Estimates for ideal, clean interfaces

Formula & Method & Remark & Work of separation W$_{sep}$ [J/m^2] \\
\hline
Pn-3m Cu2O(111) on I41/amd ZrSiO4(100) & estimated r2SCAN+rVV10 & - & 1 \\
HoMg(110)/Cu(110) junction & estimated r2SCAN+rVV10 & - & 2.9 \\
Pm-3m TaIr3(111) on Fm-3m Mg2Sn(110) & estimated r2SCAN+rVV10 & this method failed a lab check: work of separation & 2.8 \\
Fm-3m TbAs(100) on Pnma PbBi2S4(001) & estimated r2SCAN+rVV10 & this method failed a lab check: work of separation & 0.7 \\
Cmcm VB(001) on Fm-3m Co(110) & estimated r2SCAN+rVV10 & - & 4.6 \\
HfGe$_{2}$(010)/BaTe$_{2}$(101) junction & estimated r2SCAN+rVV10 & this method failed a lab check: work of separation & 1.2 \\
P-3m1 HfTe2(0001) on Pnma CoB(001) & estimated r2SCAN+rVV10 & - & 1 \\
RuGa$_{2}$(111)/AlAs(110) junction & estimated r2SCAN+rVV10 & - & 1.3 \\
ZrSe$_{3}$(101)/BaO(100) junction & estimated r2SCAN+rVV10 & - & 0.5 \\
NiB(111)/hexagonal ZnS(10$\bar{1}$0) junction & estimated r2SCAN+rVV10 & this method failed a lab check: work of separation & 1.1 \\
CrB(010)/AlO$_{2}$H(100) junction & estimated r2SCAN+rVV10 & this method failed a lab check: work of separation & 1.1 \\
P4132 Nb3Al2C(110) on Imm2 Cu2GeTe3(010) & estimated r2SCAN+rVV10 & - & 2.3 \\
MoP$_{2}$(111)/Ca(110) junction & estimated r2SCAN+rVV10 & - & 2.1 \\
P-3m1 PtSe2(0001) on P63/mmc Tc(0001) & estimated r2SCAN+rVV10 & - & 1.9 \\
YGa$_{2}$(10$\bar{1}$1)/TaMoN(001) junction & estimated r2SCAN+rVV10 & - & 1.5 \\
Ta$_{5}$Ge$_{3}$(110)/Nb(100) junction & estimated r2SCAN+rVV10 & - & 4.2 \\
TaN(11$\bar{2}$0) (P$\bar{6}$2m)/LaOF(001) junction & estimated r2SCAN+rVV10 & this method failed a lab check: work of separation & 1 \\
Fd-3m Si(111) on I4/mmm Dy2O2Te(101) & estimated r2SCAN+rVV10 & - & 1.4 \\
RuAl(110) on IrSi(011) (MnP structure) & estimated r2SCAN+rVV10 & this method has passed no lab check, and failed one on pairs that react & 4 \\
Im-3m K(111) on Im-3m W(100) & estimated r2SCAN+rVV10 & - & 1 \\
Ag$_{2}$BaGeS$_{4}$(001)/MgWO$_{4}$(010) junction & estimated r2SCAN+rVV10 & - & 0.5 \\
I4/mmm TaNi2(001) on F-43m CdTe(111)A & estimated r2SCAN+rVV10 & this method failed a lab check: work of separation & 1.8 \\
BaAg$_{5}$(10$\bar{1}$0)/TbZn(100) junction & estimated r2SCAN+rVV10 & - & 2.2 \\
film of Ni(001) on WO$_{3}$($\bar{1}$01) & estimated r2SCAN+rVV10 & this method failed a lab check: a work of adhesion's change between two substrates & 1.2 \\